Neural-network predictions for real and hypothetical materials (not first-principles results):

formula  symmetry  case  theory  remark  result
La2SCl2  R-3m  -  ML-r2SCAN+D4  -  bulk modulus K 27.0 GPa
P2Mn3  P4/mbm  -  ML-PBEsol+SOC  -  electrical resistivity at 300 K 92 micro-ohm cm
Fe3Mo10As9N2  P4mm  -  ML-DFT (r2SCAN)  -  bulk modulus K 143 GPa
KPa(PO4)2  P-3  (0001) surface  an ML model of the study of adsorption in HSE06 (starting from r2SCAN's structures)  -  E_ads of NH3 (HSE06) -0.76 eV
1L Bi2Se3/Pd(100) interface  -  -  ML-r2SCAN+rVV10 with HSE06 band edges  this method failed a lab check  Schottky barrier Φ_n -0.47 eV
Ta3Cr deposited on HfSiO4  -  -  ML-DFT (r2SCAN)  a learned potential made the glass; this method failed a lab check  effective metal work function 4.13 eV
La2SiO3S2  #87  -  ML-r2SCAN+U and HSE06  -  static dielectric constant 16.7
palladium monocarbide(10-17) surface  #166  -  ML-DFT (r2SCAN)  -  E_vac − E_F 4.80 eV